According to ML-r2SCAN, the a-SiO2/a-HfO2 heterostructure with a ternary oxide interlayer of 75 cation% Li and 25 cation% Ag (remark: a learned potential made the glass; this method failed a lab check; the HfO2 is largely crystalline) has a threshold voltage shift ΔV_th of -1.050 V.

At the ML-r2SCAN level, the a-SiO2/a-HfO2 heterostructure with a ternary oxide interlayer of 50 cation% Ca and 50 cation% Na (remark: a learned potential made the glass; this method failed a lab check; the HfO2 is largely crystalline) shows a threshold voltage shift ΔV_th of -1.264 V.